Machine-learning estimates, not calculations

Task: estimate the ML-estimated HSE06 result for the first-neighbour pair formed by N substituting for C and a single Cl atom replacing C in 3C-SiC (remark: shallow levels aren't counted).
Answer: E(+4/+3) − E_VBM 0.85 eV

Q: What does ML-predicted HSE06 give for the Mg_Al-Sn_Al complex in alpha-Al2O3 (remark: shallow levels aren't counted)?
A: The ε(0/-2) − E_V is 6.26 eV.